A fitted model's guesses for real and hypothetical materials.

With ML-r²SCAN+rVV10 with HSE06 band edges, we obtain for monolayer Sb2Te3 on Ti3C2Cl2 (remark: this method failed a lab check) an electron barrier of 0.2 eV.

With ML-r2SCAN meta-GGA, we obtain for Te2W (C2/m, monoclinic) a plasma frequency of 1.3 eV.

Calculations on amorphous GaScAsSeS (atomic ratio Ga:Sc:As:Se:S = 12:7:12:59:10) with ML-r²SCAN+D3 (remark: a learned potential made the glass) yield a formation energy of -0.3 eV/atom.

With ML-r²SCAN+rVV10 with HSE06 band edges, we obtain for tetragonal BaO2(001) covered by cubic CoGa(110) (remark: this method failed a lab check) an electron barrier of 2.7 eV.

With ML-r²SCAN+rVV10, we obtain for amorphous Ta24Ba8O68 (remark: a learned potential made the glass) a Young's modulus of 70 GPa.

Calculations on Ca2O7Sb2 (Imma, orthorhombic) (temp. 300 K) with ML-r2SCAN meta-GGA yield an isotopically pure lattice thermal conductivity of 3.2 W/(m K).

Calculations on ScRu on Si(110), with segregated Ge with ML-r²SCAN with HSE06 band edges (remark: this method failed a lab check) yield an electron barrier of 0.4 eV.

With ML-HSE06 hybrid DFT, we obtain for HfLi2S4Tl2 (C2/m, monoclinic) an electronic permittivity of 6.7.

With ML-r²SCAN+U, we obtain for Mn2O8P2Sr (F-43m, cubic) a mean electron effective mass of 0.5 m_e.

With ML-HSE06 with spin–orbit coupling, we obtain for the junction between GaSb and Al0.25Ga0.75As0.125Sb0.875 on a (001) AlAs0.375Sb0.625 substrate (remark: this method failed a lab check) an electron barrier from the first layer into the second of 0.0 eV.

With ML-r²SCAN+rVV10, we obtain for orthorhombic Ca2SnO4(101) covered by cubic PbS(100) (remark: this method failed a lab check) a work of separation of 0.8 J/m².

With ML-r²SCAN+rVV10, we obtain for PaSbSe4 (C2/m, monoclinic) (remark: without LO-TO splitting) a highest zone-center phonon frequency of 221 cm-1.

With ML-r²SCAN+U, with HSE06's ε∞, we obtain for ZrPdO4 (P2/c) a static dielectric constant of 20.

Calculations on the (1 1 0) face of Li2Mg30O39Zn8 (Pmm2, orthorhombic) with ML-r2SCAN meta-GGA yield a surface energy of 1.2 J/m2.

With ML-r²SCAN+rVV10, we obtain for the (112) surface of La3YSb2 (Imm2) a work function of 3.1 eV.

With ML-r2SCAN meta-GGA, we obtain for BCLi (P63/mmc, hexagonal) a static dielectric constant of 15.